Surrogate-model predictions

With ML-predicted r2SCAN+rVV10, we obtain for α-SrTa2O6(001) with an orthorhombic LaGaO3(100) overlayer a separation work of 1.68 J/m^2.